Surrogate-model predictions

formula  method  work of separation per unit area [J m-2]
film of cubic Al(100) on tetragonal MoO$_2$(001)  surrogate r²SCAN+rVV10  1.94